Machine-learning estimates, not calculations

Q: What does ML-predicted r²SCAN+rVV10 give for hexagonal ZnO(101̄0) on a rhombohedral MgPdF₆(0001) substrate?
A: The ideal work of separation is 1.06 J m-2.

Task: estimate the ML-predicted r²SCAN+rVV10 result for cubic AcH₂(110) on an orthorhombic Cr₃C₂(001) substrate.
Answer: ideal work of separation 1.51 J m-2

Task: estimate the ML-predicted r²SCAN+rVV10 result for tetragonal WSi₂(101) on a tetragonal GeO₂(110) substrate (remark: this method failed a lab check: work of separation).
Answer: ideal work of separation 1.21 J m-2

Task: estimate the ML-predicted r²SCAN+rVV10 result for trigonal Pd₃P₂S₈(0001) on a tetragonal KN₃(100) substrate.
Answer: ideal work of separation 0.15 J m-2

Task: estimate the ML-predicted r²SCAN+rVV10 result for hexagonal LaGa₂(101̄2) on a cubic BaSnO₃(110) substrate (remark: this method failed a lab check: work of separation).
Answer: ideal work of separation 2.28 J m-2

Task: estimate the ML-predicted r²SCAN+rVV10 result for Sn(100) on top of V₂C(111) (remark: this method has passed no lab check, and failed one on pairs that react).
Answer: ideal work of separation 2.48 J m-2

Task: estimate the ML-predicted r²SCAN+rVV10 result for AlB2-type ThNi₂(101̄0) on a hexagonal Co(101̄1) substrate.
Answer: ideal work of separation 3.82 J m-2

Q: What does ML-predicted r²SCAN+rVV10 give for cubic NdB₆(111) on a rock-salt LiI(100) substrate (remark: this method failed a lab check: work of separation)?
A: The ideal work of separation is 0.37 J m-2.

Task: estimate the ML-predicted r²SCAN+rVV10 result for P42/mnm MnO2(100) on F-43m InP(110).
Answer: ideal work of separation 1.31 J m-2

Q: What does ML-predicted r²SCAN+rVV10 give for P21/m Zn3Mo2O9(101) on P-421m BaS3(001)?
A: The ideal work of separation is 0.49 J m-2.

Q: What does ML-predicted r²SCAN+rVV10 give for Fm-3m KCl(100) on I-42m Cu2HgSiTe4(001)?
A: The ideal work of separation is 0.3 J m-2.

Q: What does ML-predicted r²SCAN+rVV10 give for hexagonal Pt₂B(0001) on a hexagonal Na₃As(0001) substrate (remark: this method failed a lab check: work of separation)?
A: The ideal work of separation is 1.16 J m-2.